# Predictions of a model fitted to DFT

ML-r2SCAN shifted to the HSE06 gap predicts that rhombohedral gallium trifluoride has an Abbe value of 97.
ML-r2SCAN shifted to the HSE06 gap gives KC2PO4N4H6 (Fdd2) an Abbe value of 54.7.
ML-r2SCAN shifted to the HSE06 gap gives NaBaB3O6 (C2221) an Abbe value of 69.
ML-r2SCAN shifted to the HSE06 gap predicts that lutetium oxysulphide (Immm) has an Abbe value of 26.1.
ML-r2SCAN shifted to the HSE06 gap gives HgVPuO6 (P-31c) an Abbe value of 8.0.
ML-r2SCAN shifted to the HSE06 gap predicts that ScLu(PO4)2 (I-4m2) has an Abbe value of 65.
ML-r2SCAN shifted to the HSE06 gap gives Y(OH)2I (P21/m) an Abbe value of 26.9.
ML-r2SCAN+rVV10 shifted to the HSE06 gap gives N15H20O3 (P-1) an Abbe value of 30.7.